Wherever a method is named below, the value is a machine-learned estimate of what it would give, not a calculation or measurement. Some random noise has been added.

With the estimated HSE06 functional, the pair binding strength (energy by which the neutral pair lies below its separate neutral constituents) for Ba at a site normally held by Hf and one Nb atom in an interstitial position on neighbouring sites in monoclinic HfO2 works out to 5.9 eV.
Using estimated HSE06, we find that the neutral complex binding energy for substitutional Se on the F site and Ba substituting for Ca in adjacent positions in the CaF2 lattice is -0.5 eV.
The estimated HSE06 value of the pair binding energy (neutral charge states, negative if unbound) for a pair of adjacent defects in monolayer WSe2 comprising an added Pd atom on top of the layer and the Si_W substitutional defect is 2.51 eV.
Entry for a pair of adjacent defects in bulk hexagonal BN comprising Mo at an interstitial site and a single Mo interstitial (remark: all defects neutral): estimated HSE06 binding energy = 1.70 eV.
The estimated HSE06 prediction for the pair binding energy of interstitial Fe with Mn on the La sublattice as its nearest neighbour in hexagonal La2O3 (remark: all defects neutral) is 2.2 eV.
For a system consisting of Bi at a site normally held by Si paired with an empty N lattice site at nearest-neighbour distance in Si2N2O (remark: all defects neutral), the estimated HSE06 defect-defect binding energy is about 6.5 eV.
Within the estimated HSE06 approximation, the pair binding energy (energy of the isolated neutral defects minus that of the neutral pair) for In on the Mo sublattice directly beside an adsorbed Ta atom in monolayer MoS2 takes the value 2.1 eV.
